Rough figures, taken from calculations and perturbed at random

YOF (space group R-3m), Mg migration by the interstitial mechanism, rhombohedral, charge +2; approximate r²SCAN (remark: The lowest form's or the saddle's largest moves, in the smaller cell and then in HSE06, add up to over 0.8 Å, so HSE06's value is less sure); migration barrier for 3D percolation: 3.6 eV
3C-carborundum, interstitial chromium diffusion, q=+1, unpaired electrons: 5; approximate r²SCAN; migration barrier for 3D percolation: 3.48 eV
polar orthorhombic hafnium(IV) oxide, diffusion of hafnium-site yttrium via hafnium vacancies, q=-5; approximate r²SCAN (remark: The r2SCAN search in the smaller supercell gave a path whose top lies 0.7 eV above this path's highest saddle in that same cell; The guest and the vacancy have formal charges of one sign, so they may repel, and be kept together only by the definition); migration barrier along [0 0 1]: 2.43 eV
diamond-cubic carbon, interstitial sulfur diffusion, q=0; approximate r²SCAN; migration barrier for 3D percolation: 3.83 eV